Predictions of a model fitted to DFT for real and hypothetical materials

We ran ML-r2SCAN+rVV10, without spin-orbit coupling, over all directions on BaPbSe$_2$ [Amm2] and found that its mean electron mass is 0.29 electron masses.